Within ML-r2SCAN, SrMgAu2Zn (I-4m2) is found to have a plasma energy ħω_p of 5.67 eV.
Y₂Sc₃Al₁₀Fe₅ (I4/mcm) was studied in ML-r2SCAN, where its plasma energy ħω_p equals 1.92 eV.
CrCoTe₂PdSe (P6̄m2) was studied in ML-r2SCAN+rVV10, where its plasma energy ħω_p equals 2.67 eV.
PdRuGaSi (F4̄3m) was studied in ML-r2SCAN, where its plasma energy ħω_p equals 5.97 eV.
Within ML-r2SCAN, Al₆ZnAg₂Au₇C₂ (P4̄m2) is found to have a plasma energy ħω_p of 4.99 eV.
PoAuZn (Imm2) was studied in ML-r2SCAN, where its plasma energy ħω_p equals 4.50 eV.
Within ML-r2SCAN, Y₂Al₄Cu₁₂Pt₃Au₃ (Pmm2) is found to have a plasma energy ħω_p of 4.42 eV.
Within ML-r2SCAN, Mn₂IrSi (F4̄3m) is found to have a plasma energy ħω_p of 3.35 eV.
Within ML-r2SCAN, Mg₂₁Nb₃₅Pd (P3₂12) is found to have a plasma energy ħω_p of 2.39 eV.
Within ML-r2SCAN, TaCrFe₂ (Cmm2) is found to have a plasma energy ħω_p of 2.69 eV.
Within ML-r2SCAN, Sc6Ni9Mo4Ir8 (Fm-3m) is found to have a plasma energy ħω_p (r2SCAN) of 2.12 eV.
Ca₈Ta₂Ga₄Rh (Fm3̄m) was studied in ML-r2SCAN, where its plasma energy ħω_p equals 1.79 eV.
Sr₃ScRh₈ (R3m) was studied in ML-r2SCAN, where its plasma energy ħω_p equals 4.17 eV.
Ru₈Sb₃ (R3̄c) was studied in ML-r2SCAN, where its plasma energy ħω_p equals 2.63 eV.
CaZrZn17 (R3m) was studied in ML-r2SCAN, where its plasma energy ħω_p equals 3.80 eV.
Within ML-r2SCAN+rVV10, from the Fermi surface, EuSc₂Te₄ (P2/m) is found to have an average plasma frequency of 0.60 eV.
Within ML-r2SCAN, Ba₂PdAuAl₆ (R3̄m) is found to have a plasma energy ħω_p of 2.96 eV.
Within ML-r2SCAN, SrAg₂MgAl (P1̄) is found to have a plasma energy ħω_p of 4.35 eV.
In₂GeSe₂ (P2₁/m) was studied in ML-r2SCAN+rVV10, where its plasma energy ħω_p equals 1.20 eV.
Rh₂Sb₃ (C2/m) was studied in ML-r2SCAN, where its plasma energy ħω_p equals 3.44 eV.
Within ML-r2SCAN, YMn₃Ga₂ (P6/mmm) is found to have a plasma energy ħω_p of 2.97 eV.
NbVNi (Imma) was studied in ML-r2SCAN, where its plasma energy ħω_p equals 3.16 eV.
Ag₈Zn₂Ga (C2/m) was studied in ML-r2SCAN, where its plasma energy ħω_p equals 7.46 eV.
Within ML-r2SCAN, ScZr₃Zn₈ (R3m) is found to have a plasma energy ħω_p of 3.16 eV.
La3AgAl3Pt2 (P-62m) was studied in ML-r2SCAN, where its plasma energy ħω_p equals 3.21 eV.
Within ML-r2SCAN, CaYCuAu (Amm2) is found to have a plasma energy ħω_p of 4.02 eV.
Within ML-r2SCAN, Ba₃Al₂Sc₄ (C2/m) is found to have a plasma energy ħω_p of 1.49 eV.
Within ML-r2SCAN, Ti₄AlCo₄Si₃ (Pnma) is found to have a plasma energy ħω_p of 1.73 eV.
VCu2B3Rh (Immm) was studied in ML-r2SCAN, where its plasma energy ħω_p equals 3.49 eV.
Within ML-r2SCAN, Sr2Ag2In (P4/mbm) is found to have a plasma energy ħω_p of 3.95 eV.
Within ML-r2SCAN, Sc5Au2Al (I4/mmm) is found to have a plasma energy ħω_p of 2.81 eV.
Within ML-r2SCAN, La₃Sc₂Sn₃ (P6₃/mcm) is found to have a plasma energy ħω_p of 1.58 eV.